Machine-learning estimates for known or invented materials.

At the ML-r²SCAN level, Ta₁₅N₁₆ (211) in Im3̄m, no. 229 shows a γ_surf of 1.78 J/m^2. At the ML-HSE06 level, Cs₆ScBi₅ in Imm2, no. 44 shows a predicted band gap E_g of 0.90 eV. According to ML-r²SCAN, Rb₄V₂CrAg₂F₂₀ (001) in C2/m, no. 12 has a γ_surf of 0.18 J/m^2. According to ML-r2SCAN+rVV10, monolayer PbI2 on Ru(11-20) has an energy per unit area to separate the interface into unrelaxed slabs of 1.76 J/m^2. At the ML-r²SCAN level, LiHoSe₂ in R3̄m, no. 166 shows a shear modulus G of 28.1 GPa. According to ML-r2SCAN+U, TiAl(BO3)2 in Pm has a formation enthalpy of -2.96 eV/atom. According to ML-r²SCAN, La₃TeS₂ in Immm, no. 71 has a shear modulus G of 34.2 GPa. According to ML-r2SCAN with HSE06 band edges, an Er₃Si₅ contact to c-BN (110) (remark: this method failed a lab check; 4f levels left out) has an n-type Schottky barrier height of 2.63 eV. According to ML-r²SCAN, TaGe₃₂Si₃₁ (110) in P4̄3m, no. 215 has a valence band maximum below the vacuum level of 4.97 eV. At the ML-r²SCAN level, ordered Ba₀.₅Ca₀.₅O in R3̄m, no. 166 shows a bulk modulus of 91 GPa. According to ML-r2SCAN+rVV10, Ag (111) in contact with C-ended tungsten carbide-type MoC (0001) (remark: this method failed a lab check) has an interfacial cleavage energy of 2.71 J/m^2. According to ML-r²SCAN, Ce₂Co₁₅Zn₂ (101̄7) in R3̄m, no. 166 has a γ_surf of 1.94 J/m^2.